Surrogate-model predictions

Q: What does estimated r²SCAN+rVV10 give for LaNi2(110) deposited on PrAlO3(10-14) (remark: this method failed a lab check: work of separation)?
A: The separation work is 1.8 J/m2.

Q: What does estimated r²SCAN+rVV10 give for a film of La(111) on RhSi(001) (remark: this method has passed no lab check, and failed one on pairs that react)?
A: The ideal work of separation (W_sep) is 3.02 J/m2.

Q: What does estimated r²SCAN+rVV10 give for a film of RuAl(110) on LaOCl(001) (remark: this method failed a lab check: a work of adhesion's change between two substrates)?
A: The ideal work of separation (W_sep) is 0.59 J/m2.

Task: estimate the estimated r²SCAN+rVV10 result for Cmcm YGe3(001) on I4/mmm Rb2HgO2(001) (remark: this method failed a lab check: work of separation).
Answer: separation work 0.32 J/m2

Q: What does estimated r²SCAN+rVV10 give for PtSi(011) deposited on Ta2O5(111) (remark: this method failed a lab check: work of separation)?
A: The separation work is 1.24 J/m2.

Task: estimate the estimated r²SCAN+rVV10 result for YGe3(021) deposited on CrSb(0001).
Answer: separation work 1.9 J/m2

Q: What does estimated r²SCAN+rVV10 give for Yb(100) deposited on Os(10-10)?
A: The separation work is 3.35 J/m2.

Q: What does estimated r²SCAN+rVV10 give for LaMg(110) deposited on Ga2Te5(121) (remark: this method failed a lab check: work of separation)?
A: The separation work is 2.05 J/m2.

Q: What does estimated r²SCAN+rVV10 give for NiSb(10-11) deposited on Er(10-10)?
A: The separation work is 3.41 J/m2.

Task: estimate the estimated r²SCAN+rVV10 result for a film of Hf(0001) on Zr-terminated CaZrO3(010) (remark: this method failed a lab check: a work of adhesion's change between two substrates).
Answer: ideal work of separation (W_sep) 2.18 J/m2

Q: What does estimated r²SCAN+rVV10 give for I41/amd Mg2NF(001) on I4/mmm BaO2(001)?
A: The separation work is 0.64 J/m2.

Task: estimate the estimated r²SCAN+rVV10 result for Co2FeGa(100) deposited on HfGe2(010).
Answer: separation work 3.78 J/m2

Task: estimate the estimated r²SCAN+rVV10 result for Pt2Si(100) deposited on In(001).
Answer: separation work 2.27 J/m2

Q: What does estimated r²SCAN+rVV10 give for P63/mmc C(0001) on R3m Sb2TeSe2(0001) (remark: this method failed a lab check: work of separation)?
A: The separation work is 0.32 J/m2.

Q: What does estimated r²SCAN+rVV10 give for BaPd(010) deposited on RbF(100) (remark: this method failed a lab check: work of separation)?
A: The separation work is 0.31 J/m2.

Q: What does estimated r²SCAN+rVV10 give for NbBO4(100) deposited on LiO(0001)?
A: The separation work is 1 J/m2.

Task: estimate the estimated r²SCAN+rVV10 result for a film of Sr(001) on YB-terminated YB2(11−21) (remark: this method has passed no lab check, and failed one on pairs that react).
Answer: ideal work of separation (W_sep) 1.59 J/m2

Q: What does estimated r²SCAN+rVV10 give for VNi3(001) deposited on Mn3Ga(001)?
A: The separation work is 4.36 J/m2.

Q: What does estimated r²SCAN+rVV10 give for PtSn2(110) deposited on tetragonal MoO2(100)?
A: The separation work is 0.62 J/m2.

Task: estimate the estimated r²SCAN+rVV10 result for Fd-3m PrPt2(100) on Pm-3m SrHg(110).
Answer: separation work 2.02 J/m2

Q: What does estimated r²SCAN+rVV10 give for Im-3m Li(110) on R-3m RbHoO2(10-14) (remark: this method failed a lab check: work of separation)?
A: The separation work is 0.81 J/m2.

Q: What does estimated r²SCAN+rVV10 give for CoGe2(110) deposited on YPt3(100)?
A: The separation work is 3.94 J/m2.

Q: What does estimated r²SCAN+rVV10 give for Ag(100) deposited on YGe3(010)?
A: The separation work is 1.99 J/m2.

Q: What does estimated r²SCAN+rVV10 give for CaWO4(112) deposited on rhombohedral CuAlO2(01-12)?
A: The separation work is 0.78 J/m2.

Q: What does estimated r²SCAN+rVV10 give for Sc2C(0001) deposited on ZrSiO4(100) (remark: this method failed a lab check: work of separation)?
A: The separation work is 2.07 J/m2.

Q: What does estimated r²SCAN+rVV10 give for P42/nmc HfO2(101) on I4/m CsAgO(110)?
A: The separation work is 0.53 J/m2.

Q: What does estimated r²SCAN+rVV10 give for Pm-3m PdCu3(100) on P42/nmc HfO2(100) (remark: this method failed a lab check: work of separation)?
A: The separation work is 1.46 J/m2.

Q: What does estimated r²SCAN+rVV10 give for CoSi2(110) deposited on BaSnO3(100) (remark: this method failed a lab check: work of separation)?
A: The separation work is 1.81 J/m2.

Q: What does estimated r²SCAN+rVV10 give for FePt(101) deposited on V3Si(100)?
A: The separation work is 4.5 J/m2.

Task: estimate the estimated r²SCAN+rVV10 result for KrF2(101) deposited on triclinic HfZrO4(001) [baddeleyite (001)].
Answer: separation work 1.15 J/m2

Q: What does estimated r²SCAN+rVV10 give for Cu2GeTe3(121) deposited on ScRh3(111)?
A: The separation work is 2.66 J/m2.

Q: What does estimated r²SCAN+rVV10 give for P-3m1 Ta2C(01-11) on Fddd TiSi2(010)?
A: The separation work is 3.28 J/m2.